These calculated values have been blurred a little, so none is exact.

Method: approximate HSE06; property: complex binding energy (energy cost of separating the pair) for Fermi level at the host's own trapped hole's level; structure: the (Cl_O–Si_Zr) defect complex in monoclinic zirconium(IV) oxide (remark: Cl_O–Si_Zr(+5) can rearrange into a lower defect; Cl_O–Si_Zr(+5) may not be converged; the host may rearrange around Cl_O–Si_Zr(+5); the host may rearrange around Cl_O(+3)); value: about 0.81 eV.
Turning to a-HfO2 with an IrSn overlayer (remark: a learned potential made the glass), the approximate r²SCAN ideal work of separation with unrelaxed surfaces amounts to 0.4 J m⁻².
For the energy of segregation to the interface from within InP of the Sn-on-Ga or Sn-on-In substitutional defect at the interface of In0.5Ga0.5As on (001) InP (1.43×10¹⁴ atoms/cm²), approximate HSE06 yields about -0.2 eV.
The energy of segregation to the interface from within Al0.25Ga0.75N that approximate r²SCAN assigns to the Al0.25Ga0.75N/GaN(0001) heterostructure with an interfacial N atom replaced by O (0.95×10¹⁴ atoms/cm²) is about 0.03 eV.
Question: For diffusion of interstitial Ar in β-trisilicon tetranitride (neutral charge state), what is the migration energy along [0 0 1] in approximate r²SCAN? Answer: about 0.73 eV.
When 1L-YOI/1L-PbFI (remark: this method failed a lab check: barrier for holes) is treated with approximate r2SCAN+rVV10 with HSE06 band edges, the valence band lineup (PbFI measured from YOI) is about 0.14 eV.
The approximate r2SCAN+rVV10 with HSE06 band edges number for the conduction band lineup (MoSe2 measured from BiClTe) of 1L-MoSe2/1L-BiClTe is about 0.73 eV.
Based on approximate LDA (VASP, on a learned potential's structure, mesh ang: 40), the energy of segregation per defect for the C-doped Cu Σ11(113) grain boundary (interstitial site 1, 2-fold cell) is estimated at about -1.02 eV.
The approximate r2SCAN+rVV10 prediction for the W_sep of the MoSi-terminated Mo3Si(001) (A15 structure)/Sr(001) interface is 1.8 J m⁻².
Question: For In0.5Ga0.5P/Al0.9375Ga0.0625As on GaAs(001), what is the valence band lineup (In0.5Ga0.5P measured from Al0.9375Ga0.0625As) in approximate HSE06 + SOC? Answer: -0.1 eV.
